## LaFeSbO5 (No. 55)
ML-r²SCAN+U results
site magnetic moment (max.): 3.49 μ_B